Approximate values from a learned model:

Calculations on orthorhombic LuP6In6 [No. 71] with ML-r2SCAN meta-GGA yield a modulus of elasticity in shear of 34 GPa.